ML-r2SCAN+rVV10 gives CaCl₂·4H₂O [P2₁/c, no. 14] an effective hole mass of 5.9 mₑ.

ML-r2SCAN+rVV10 predicts that NbAsS6 [P-1] has an effective hole mass of 1.88 mₑ.

ML-r2SCAN+rVV10 gives YPS₄ [P-1, no. 2] an effective hole mass of 1.91 mₑ.

ML-r2SCAN+rVV10 predicts that Rb6Hf2Pd3S12 [R3m] has an effective hole mass of 3.5 mₑ.

ML-r2SCAN+rVV10 predicts that RaSiSe3 [Pnma] has an effective hole mass of 1.17 mₑ.

ML-r2SCAN+rVV10 gives Al₂Bi₂S₃O₃ [P-1, no. 2] an effective hole mass of 0.81 mₑ.

ML-r2SCAN+rVV10 predicts that Bi2RhIrSe2 [P21] has an effective hole mass of 0.47 mₑ.

ML-r2SCAN+U predicts that SrPr₂CuO₅ [C2, no. 5] has an effective hole mass of 2.90 mₑ.

ML-r2SCAN+rVV10 gives C12H9Br2NO2S [P-1] an effective hole mass of 7.8 mₑ.

ML-DFT (r2SCAN) gives Ag₂Bi₂O₂SeS [P4mm, no. 99] an effective hole mass of 0.77 mₑ.

ML-DFT (r2SCAN) gives Ba₂YN₃ [Cmme, no. 67] an effective hole mass of 1.23 mₑ.

ML-DFT (r2SCAN) predicts that Li₆Zn₆V₅SbO₂₄ [P1, no. 1] has an effective hole mass of 8.3 mₑ.

ML-r2SCAN+rVV10 gives TlBrF2 [C2/m] an effective hole mass of 2.37 mₑ.

ML-DFT (r2SCAN) gives K₂ZnH₄ [Pnma, no. 62] an effective hole mass of 2.56 mₑ.

ML-r2SCAN+rVV10 gives BeSe [R3m, no. 160] an effective hole mass of 0.69 mₑ.

ML-DFT (r2SCAN) predicts that Cs₂VTe₃ [Cmcm, no. 63] has an effective hole mass of 4.4 mₑ.